# Neural-network predictions (not simulated directly)

[ML-HSE06] C9H16O3 [P21]: estimated energy band gap = 6.61 eV
[ML-r²SCAN] Cd5 N8 Re2 [P-4]: B0 = 94 GPa